About these data: all values are estimated by a machine-learned model of the named method and are neither calculated nor measured. Some random noise has been added.

In the ML-estimated r2SCAN description of the Cu(001)/V2C(111) (ζ-Fe2N structure) interface with an amount of O equivalent to 0.86 ML (remark: not checked against measurements), the relaxed work of separation is about 1.1 J/m².
The short answer is that the ML-estimated r2SCAN dopant segregation energy (positive if the dopant prefers the semiconductor interior to every interface site) for Ru on Si(111) with the Se_Si substitutional defect at the interface (remark: an idealized interface) is -1.7 eV.
Modelling Ag(001)/rutile-type SnO2(110) with N at a coverage of 3/4 ML between film and substrate (remark: this method failed a lab check: a work of adhesion's change between two substrates) with ML-estimated r2SCAN+rVV10, one finds that the relaxed separation work is 0.27 J/m².
The separation energy per unit area (after relaxation, impurity kept on the side that minimizes the energy) for a layer of Ag(111) on a substrate of TaN(001) (rock salt structure) with a sheet density of 8.5e14 Cr atoms per cm² sandwiched between them (remark: not checked against measurements), according to ML-estimated r2SCAN, is 2.8 J/m2.
In ML-estimated r2SCAN, the dopant segregation energy (positive if the dopant prefers the semiconductor interior to every interface site) associated with an interstitial Mo atom where Au2Ga meets Ge(001) (remark: an idealized interface) is about -2.6 eV.
In ML-estimated r2SCAN, the segregation energy (dopant energy at the best interface site minus that inside the semiconductor) associated with interstitial H at the interface of NiGe on Si(001) (remark: an idealized interface) is -0.8 eV.
As for the interface between Au(111) and TiO2-ended cubic perovskite-type SrTiO3(001) containing H at a coverage of 0.17 ML (remark: this method failed a lab check: a work of adhesion's change between two substrates), the relaxed work of separation with ML-estimated r2SCAN+rVV10 comes out at about 0.7 J/m2.
In ML-estimated r2SCAN+rVV10, the work of adhesion (energy per area to part the interface into relaxed surfaces, leaving the impurity where the energy is lower) associated with the interface between Co(0001) and Si2N2O(110) (sinoite structure) containing 6.6e14 N atoms per square centimetre (remark: this method failed its lab check) is about 1.6 J/m2.
For Ag(111)/Ca-ended orthorhombic perovskite-type CaSnO3(010) with 7.5 F atoms per square nanometre between film and substrate (remark: not checked against measurements), the ML-estimated r2SCAN relaxed separation energy per unit area is 0.88 J/m2.
For a system consisting of the 1NN complex of Mn at a site normally held by Hf with Te substituting for O in HfSiO4, the ML-estimated HSE06 binding energy (neutral pair relative to its separate neutral parts, positive if bound) is 3.2 eV.
In this work, the neutral-state binding energy for the 1NN complex of one Cr atom in place of a host Si atom with one Li atom in place of a host Si atom in SiC (P63mc) at the ML-estimated HSE06 level is about 1.4 eV.
For an extra Nb atom between lattice sites at the junction of Zr5Ge3 (Mn5Si3 type) and Si(001) (remark: an idealized interface), we find the ML-estimated r2SCAN best-site segregation energy (interface minus semiconductor interior) to be about -3.74 eV.
ML-estimated HSE06 puts the binding energy (drop in energy from two distant neutral defects to one neutral pair) for a complex of Na substituting for Ge and a single Sc interstitial at nearest-neighbour separation in SiGe (F-43m) at 3.2 eV.
We consider a pair of adjacent defects in SiGe (F-43m) comprising a single Ga atom replacing Si and a single Zn atom replacing Si, for which the ML-estimated HSE06 pair binding energy (energy of the isolated neutral defects minus that of the neutral pair) is 0.65 eV.
Q: What is the ML-estimated HSE06 neutral-state binding energy for La2O3 (P-3m1) with a single O interstitial sitting right next to Si substituting for La? A: 3.62 eV.
For a complex of one vacancy and one Si and one P on adjoining lattice sites in germanium (remark: all defects neutral), we find the ML-estimated HSE06 cumulative binding energy to be 1.4 eV.
For the C interstitial at an interface site in the Mo/Ge(001) stack (remark: an idealized interface), the segregation energy per dopant atom expected from ML-estimated r2SCAN is -1.35 eV.
